ML estimates for possibly hypothetical materials (not calculations).

ML-DFT-r2SCAN run on Mn-Ga compound MnGa6 in P6/mmm, #191, Ga–Mn antisite pair, charge: 0 finished: formation energy of a close antisite pair = 1.82 eV
ML-DFT-r2SCAN run on Nb-Co-Ga compound Nb4CoGa in P4/nbm, #125, Nb–Co antisite pair, charge: 0 finished: formation energy of a close antisite pair = 1.59 eV
ML-DFT-r2SCAN run on In3ScO6 in R-3, Sc and In on each other's sites, charge: 0 finished: formation energy of a close antisite pair = 0.20 eV
ML-DFT-r2SCAN run on LiCo2Si2 (lithium cobalt silicide) in I4/mmm, #139, Si–Co antisite pair, charge: 0 finished: formation energy of a close antisite pair = 2.57 eV
ML-DFT-r2SCAN run on bismuth scandate in C2/c, #15, Bi–Sc antisite pair, charge: 0 finished: formation energy of a close antisite pair = 1.94 eV
ML-DFT-r2SCAN run on Mn3SiO8 in C2/c, #15, Si–Mn antisite pair, charge: 0 finished: formation energy of a close antisite pair = 1.23 eV
ML-DFT-r2SCAN run on Zr3Sc2C5 (zirconium scandium carbide) in R-3m, #166, Sc–Zr antisite pair, charge: 0 finished: formation energy of a close antisite pair = -0.04 eV
ML-r2SCAN+rVV10 run on MgMnTe2 (magnesium manganese telluride) in I-42d, #122, Mn–Mg antisite pair, charge: 0 finished: formation energy of a close antisite pair = 0.28 eV
ML-r2SCAN+rVV10 run on Pd3P2S8 in P-3m1, P and S on each other's sites, charge: 0 finished: formation energy of a close antisite pair = 3.11 eV
ML-DFT-r2SCAN run on Sr2InO3Br in P4/nmm, #129, In–Br antisite pair, charge: 0 finished: formation energy of a close antisite pair = 4.77 eV
ML-DFT-r2SCAN run on B3Si in Pmmn, #59, B–Si antisite pair, charge: 0 finished: formation energy of a close antisite pair = 1.06 eV
ML-DFT-r2SCAN run on LaSnSi3 (lanthanum tin silicide) in I4mm, #107, Si–Sn antisite pair, charge: 0 finished: formation energy of a close antisite pair = 0.29 eV
ML-DFT-r2SCAN run on Fe-Al compound Fe3Al2 in Fdd2, #43, Fe–Al antisite pair, charge: 0 finished: formation energy of a close antisite pair = 0.35 eV
ML-DFT-r2SCAN run on Y2NiIr4Ge3 in P-4m2, Ni and Ge on each other's sites, charge: 0 finished: formation energy of a close antisite pair = 0.75 eV
ML-DFT-r2SCAN run on Ti4FeIrRh4 in P3121, Ir and Rh on each other's sites, charge: 0 finished: formation energy of a close antisite pair = -0.19 eV
ML-DFT-r2SCAN run on Hg4ZnS5 in R3m, Hg and Zn on each other's sites, charge: 0 finished: formation energy of a close antisite pair = -0.12 eV
ML-DFT-r2SCAN run on Y7Cr4Si10 (yttrium chromium silicide) in P2/m, #10, Y–Si antisite pair, charge: 0 finished: formation energy of a close antisite pair = 3.14 eV
ML-DFT-r2SCAN run on C4N4S3 in Pbcn, #60, S–C antisite pair, charge: 0 finished: formation energy of a close antisite pair = 2.35 eV
ML-DFT-r2SCAN run on Ta2S (tantalum sulfide) in C2/m, #12, Ta–S antisite pair, charge: 0 finished: formation energy of a close antisite pair = 3.59 eV
ML-DFT-r2SCAN run on BiGaO3 (bismuth gallium oxide) in Pnma, #62, Ga–Bi antisite pair, charge: 0 finished: formation energy of a close antisite pair = 2.90 eV
ML-DFT-r2SCAN run on Mn4AlZn4Co3 in P-1, Co and Mn on each other's sites, charge: 0 finished: formation energy of a close antisite pair = -0.08 eV
ML-DFT-r2SCAN run on Ru-Mn-Ga compound Ru2MnGa in Fm-3m, #225, Ru–Mn antisite pair, charge: 0 finished: formation energy of a close antisite pair = 0.51 eV
ML-r2SCAN+U run on Ca3VO4 (calcium vanadium oxide) in Cmmm, #65, Ca–V antisite pair, charge: 0 finished: formation energy of a close antisite pair = 0.35 eV
ML-DFT-r2SCAN run on Ca2ScF7 (calcium scandium fluoride) in P21/c, #14, Sc–Ca antisite pair, charge: 0 finished: formation energy of a close antisite pair = 0.95 eV